# Learned estimates of DFT results for known or invented materials (not simulated directly)

ML-r²SCAN+rVV10 with HSE06 band edges run on Li4Zn3S5 [R3m, No. 160], substitutional Br impurity at the S site, at the defect's most favorable μ limit (remark: further charges may be stable) finished: defect formation energy at mid-gap = 0.3 eV
ML-r²SCAN+rVV10 with HSE06 band edges run on Sr2P2Se6 [P21/c, No. 14], substitutional As impurity at the Se site, at the defect's most favorable μ limit (remark: further charges may be stable) finished: defect formation energy at mid-gap = 1.1 eV
an ML model of the study of a defect (r²SCAN, against HSE06's band edges) run on InAlO3 [R3c, No. 161], P interstitial defect (remark: further charges may be stable) finished: ΔE_f of the defect at midgap under optimal growth conditions for its formation = 2.4 eV
ML-r²SCAN with HSE06 band edges run on Sr2Ce4HfN8 [I4/mmm, No. 139], substitutional C impurity at the N site, at the defect's most favorable μ limit (remark: further charges may be stable) finished: defect formation energy at mid-gap = 2.1 eV
ML-r²SCAN+rVV10 with HSE06 band edges run on CdGeAs2 [I-42d, No. 122], substitutional O impurity at the As site, at the defect's most favorable μ limit (remark: further charges may be stable) finished: defect formation energy at mid-gap = 1.7 eV
ML-r²SCAN with HSE06 band edges run on AgCu3O2 [R-3m, No. 166], substitutional Sr impurity at the Ag site, at the defect's most favorable μ limit (remark: further charges may be stable) finished: defect formation energy at mid-gap = 1.7 eV
an ML model of the study of a defect (r²SCAN+rVV10, against HSE06's band edges) run on AgGaTe2 [I-42d, No. 122], substitutional Br impurity at the Te site (remark: further charges may be stable) finished: ΔE_f of the defect at midgap under optimal growth conditions for its formation = 1.1 eV
ML-r²SCAN with HSE06 band edges run on ZnGa2O4 [Fd-3m, No. 227], substitutional Mg impurity at the Ga site, at the defect's most favorable μ limit (remark: further charges may be stable) finished: defect formation energy at mid-gap = 0.6 eV
ML-r²SCAN with HSE06 band edges run on CaInAlO4 [Cmcm, No. 63], vacant Al site, at the defect's most favorable μ limit (remark: further charges may be stable) finished: defect formation energy at mid-gap = 4.0 eV
ML-r²SCAN with HSE06 band edges run on HoCuS2 [Pnma, No. 62], substitutional N impurity at the S site, at the defect's most favorable μ limit (remark: further charges may be stable) finished: defect formation energy at mid-gap = 1.8 eV
ML-r²SCAN with HSE06 band edges run on Al6Sb4O15 [P3, No. 143], vacant Sb site, at the defect's most favorable μ limit (remark: further charges may be stable) finished: defect formation energy at mid-gap = 4.1 eV
ML-r²SCAN with HSE06 band edges run on SrZn2(AsO4)2 [P21/c, No. 14], substitutional S impurity at the O site, at the defect's most favorable μ limit (remark: further charges may be stable) finished: defect formation energy at mid-gap = 1.6 eV
an ML model of the study of a defect (r²SCAN+rVV10, against HSE06's band edges) run on Sb2Te3 [R-3m, No. 166], substitutional Pb impurity at the Sb site (remark: further charges may be stable) finished: ΔE_f of the defect at midgap under optimal growth conditions for its formation = -0.2 eV
an ML model of the study of a defect (r²SCAN, against HSE06's band edges, with one trapped carrier's self-interaction removed) run on BaSr3Ti4O12 [I4mm], Bi on Ti's site (remark: further charges may be stable) finished: ΔE_f of the defect at midgap under optimal growth conditions for its formation = 1.0 eV
an ML model of the study of a defect (r²SCAN+rVV10, against HSE06's band edges) run on EuIrAgH6 [F-43m, No. 216], Zn interstitial defect (remark: further charges may be stable) finished: ΔE_f of the defect at midgap under optimal growth conditions for its formation = 3.0 eV
ML-r²SCAN with HSE06 band edges run on Ca4AgAuO6 [Cmcm], Au vacancy, in the growth that favours it most (remark: further charges may be stable) finished: defect formation energy at mid-gap = 2.3 eV